Values estimated by a neural network for known or invented materials (not simulated directly).

According to ML-r²SCAN, ZnMgBa2 [Amm2, No. 38] has a shear modulus of 6 GPa. At the ML-r2SCAN+U level, WIrRhO6 [P321, No. 150] shows a shear modulus of 102 GPa.